Within ML-r2SCAN+rVV10, CsTl2InCl4 in P2/m, No. 10 is found to have a m_e* of 0.43 mₑ.
Within ML-r2SCAN+rVV10, BaSnOS in P2_1/m, No. 11 is found to have a m_e* of 0.58 mₑ.
Within ML-r2SCAN, La3RhS6 in R-3, No. 148 is found to have a m_e* of 2.39 mₑ.
Y2ScO3N in R3m, No. 160 was studied in ML-r2SCAN, where its m_e* equals 0.81 mₑ.
Within ML-r2SCAN, BaPb(AsO4)2 in C2/m, No. 12 is found to have a m_e* of 0.63 mₑ.
Within ML-r2SCAN, Pb2RuF8 in C2/m, No. 12 is found to have a m_e* of 32 mₑ.
Within ML-r2SCAN+rVV10, CsCaSb in P4/nmm, No. 129 is found to have a m_e* of 0.53 mₑ.
Within ML-r2SCAN+rVV10, Na5PPo in P4/mmm is found to have a m_e* of 0.142 mₑ.
Within ML-r2SCAN+rVV10, GdP2H21C12N4O15 in C2/c is found to have a m_e* of 13.7 mₑ.
Within ML-r2SCAN, without spin-orbit coupling, over all directions, Na3Ag2Al5Te10 in Pna2_1, No. 33 is found to have a m_e* of 0.31 mₑ.
Within ML-r2SCAN+rVV10, MgSr2Te3 in P-3m1 is found to have a m_e* of 0.39 mₑ.
Within ML-r2SCAN, TlLiLu2Ti4O12 in P1, No. 1 is found to have a m_e* of 2.9 mₑ.
Cs4ThMo4O16 in P2/c, No. 13 was studied in ML-r2SCAN, where its m_e* equals 10.3 mₑ.
Within ML-r2SCAN+rVV10, Cs2TaSCl5 in I4mm, No. 107 is found to have a m_e* of 2.02 mₑ.
Within ML-r2SCAN, YAuOPo in P4/nmm, No. 129 is found to have a m_e* of 0.187 mₑ.
CrCu2S2O6F2 in Pm, No. 6 was studied in ML-r2SCAN+rVV10, where its m_e* equals 4.7 mₑ.